Learned estimates of DFT results for real and hypothetical materials (not calculations):

rhombohedral Rb<sub>2</sub>Cs<sub>2</sub>B<sub>10</sub>O<sub>17</sub> (#148)
functional: ML-r²SCAN+rVV10, quasi-harmonic to first order
direction-averaged linear expansion coefficient α<sub>L</sub>(300 K) computed with the r2SCAN functional: 13.6 ppm/K

ZrMoBi (P-62m)
functional: ML-r2SCAN meta-GGA
average linear thermal expansivity at room temperature: 9.0 ppm/K

MgCd2ZnS4 (Immm)
functional: ML-r²SCAN+rVV10, quasi-harmonic to first order
direction-averaged linear expansion coefficient α<sub>L</sub>(300 K) computed with the r2SCAN functional: 13.9 ppm/K

Li6ZnO4 (P63mc)
functional: ML-r²SCAN, quasi-harmonic to first order
direction-averaged linear expansion coefficient α<sub>L</sub>(300 K) computed with the r2SCAN functional: 17.5 ppm/K

monoclinic Zn-Cu-W compound ZnCu<sub>6</sub>W<sub>2</sub> (#14)
functional: ML-r2SCAN meta-GGA
average linear thermal expansivity at room temperature: 12.0 ppm/K

monoclinic Fe<sub>4</sub>BeZr<sub>3</sub>SiAs<sub>6</sub> (#8)
functional: ML-r²SCAN+rVV10
average linear thermal expansivity at room temperature: 9.5 ppm/K

triclinic SnGeTeSe (#2)
functional: ML-r²SCAN+rVV10
average linear thermal expansivity at room temperature: 13.0 ppm/K

monoclinic Pt<sub>4</sub>ZnMn<sub>3</sub>Ti<sub>10</sub>C<sub>10</sub> (#4)
functional: ML-r2SCAN meta-GGA
average linear thermal expansivity at room temperature: 7.5 ppm/K

monoclinic calcium scandium aluminum antimonide Ca<sub>3</sub>ScAlSb<sub>4</sub> (#8)
functional: ML-r²SCAN+rVV10, quasi-harmonic to first order
direction-averaged linear expansion coefficient α<sub>L</sub>(300 K) computed with the r2SCAN functional: 13.0 ppm/K

cubic Co-Zn compound Co<sub>4</sub>Zn<sub>9</sub> (#217)
functional: ML-r²SCAN, quasi-harmonic to first order
direction-averaged linear expansion coefficient α<sub>L</sub>(300 K) computed with the r2SCAN functional: 15.9 ppm/K

orthorhombic Sr-Pt compound Sr<sub>2</sub>Pt<sub>3</sub> (#64)
functional: ML-r²SCAN, quasi-harmonic to first order
direction-averaged linear expansion coefficient α<sub>L</sub>(300 K) computed with the r2SCAN functional: 12.2 ppm/K

monoclinic scandium aluminum silicide Sc<sub>2</sub>Al<sub>2</sub>Si<sub>3</sub> (#12)
functional: ML-r²SCAN, quasi-harmonic to first order
direction-averaged linear expansion coefficient α<sub>L</sub>(300 K) computed with the r2SCAN functional: 10.3 ppm/K

Na3Sc3ZrS8 (P321)
functional: ML-r²SCAN+rVV10
average linear thermal expansivity at room temperature: 15.9 ppm/K

tetragonal Sc<sub>9</sub>Hf<sub>6</sub>Sb<sub>3</sub>As<sub>2</sub> (#75)
functional: ML-r²SCAN+rVV10, quasi-harmonic to first order
direction-averaged linear expansion coefficient α<sub>L</sub>(300 K) computed with the r2SCAN functional: 9.6 ppm/K

monoclinic potassium niobium bismuth oxide KNb<sub>3</sub>Bi<sub>2</sub>O<sub>11</sub> (#15)
functional: ML-r²SCAN, quasi-harmonic to first order
direction-averaged linear expansion coefficient α<sub>L</sub>(300 K) computed with the r2SCAN functional: 9.1 ppm/K

cubic tantalum zirconium tungsten carbide Ta<sub>3</sub>Zr<sub>2</sub>WC (#227)
functional: ML-r²SCAN, quasi-harmonic to first order
direction-averaged linear expansion coefficient α<sub>L</sub>(300 K) computed with the r2SCAN functional: 5.3 ppm/K

InSi18Fe6 (P-31m)
functional: ML-r²SCAN, quasi-harmonic to first order
direction-averaged linear expansion coefficient α<sub>L</sub>(300 K) computed with the r2SCAN functional: 8.3 ppm/K

cubic lithium niobium selenide Li<sub>3</sub>NbSe<sub>4</sub> (#217)
functional: ML-r2SCAN meta-GGA
average linear thermal expansivity at room temperature: 28.4 ppm/K

monoclinic strontium titanium oxide SrTi<sub>2</sub>O<sub>5</sub> (#5)
functional: ML-r2SCAN meta-GGA
average linear thermal expansivity at room temperature: 9.5 ppm/K

tetragonal neodymium indium telluride Nd<sub>2</sub>InTe (#122)
functional: ML-r²SCAN, quasi-harmonic to first order
direction-averaged linear expansion coefficient α<sub>L</sub>(300 K) computed with the r2SCAN functional: 12.0 ppm/K

rhombohedral cobalt telluride Co<sub>3</sub>Te<sub>4</sub> (#148)
functional: ML-r2SCAN meta-GGA
average linear thermal expansivity at room temperature: 13.0 ppm/K

orthorhombic Mg-Zn-Ga compound Mg<sub>4</sub>ZnGa<sub>2</sub> (#63)
functional: ML-r²SCAN, quasi-harmonic to first order
direction-averaged linear expansion coefficient α<sub>L</sub>(300 K) computed with the r2SCAN functional: 21.0 ppm/K

Ga<sub>5</sub>Lu<sub>3</sub>O<sub>12</sub> garnet
functional: ML-r2SCAN meta-GGA
average linear thermal expansivity at room temperature: 7.4 ppm/K

monoclinic Rh-Ir-Cu compound Rh<sub>6</sub>Ir<sub>2</sub>Cu (#12)
functional: ML-r²SCAN, quasi-harmonic to first order
direction-averaged linear expansion coefficient α<sub>L</sub>(300 K) computed with the r2SCAN functional: 8.5 ppm/K